Estimated by a model fitted to DFT

- rhombohedral PdCoO₂(0001)/cubic gallium antimonide (111)B: ML-estimated r2SCAN+rVV10 (remark: this method failed a lab check: work of separation) work of separation 3.52 J/m²
- cadmium(0001)/yttrium tantalate (010): ML-estimated r2SCAN+rVV10 (remark: this method failed a lab check: a work of adhesion's change between two substrates) work of separation 0.5 J/m²
- L12 trinickel silicide (111)/rhombohedral Bi₄Se₃(0001): ML-estimated r2SCAN+rVV10 work of separation 1.29 J/m²
- orthorhombic YGe₃(010)/bcc chromium(110): ML-estimated r2SCAN+rVV10 work of separation 3.49 J/m²